Estimated by a model fitted to DFT

formula	functional	remark	work of separation [J/m²]
TaO2(100) (P4_2/mnm)/V2C(010) (Pbcn) stack	ML-r²SCAN+rVV10	-	3.37
Ti9Se2(010) (Pbam)/OsSi(100) (P2_13) stack	ML-r²SCAN+rVV10	this method failed a lab check: work of separation	3.63